Surrogate-model predictions for real and hypothetical materials.

Formula, Space group, Case, Method, Remark, Result
Pd₄Ag₃CuLa₈, P6̄2m, -, ML-r2SCAN meta-GGA, -, bare plasma frequency ω_pl 2.8 eV
amorphous SiO₂/HfO₂ gate stack with 50% Mo–50% Pm oxide dipole layer, -, -, ML-r2SCAN meta-GGA, a learned potential made the glass; this method failed a lab check; the HfO2 is largely crystalline, threshold voltage shift -0.35 V
InCr₆Te₂, P6̄2m, (213̄0)-oriented surface, ML-r2SCAN meta-GGA, -, surface energy 0.7 J m-2
"CdTe (100)/LaAsTe (100) heterointerface, lattice match 2", -, -, ML-r2SCAN+rVV10 with HSE06 band edges, -, hole barrier from CdTe into LaAsTe -0.6 eV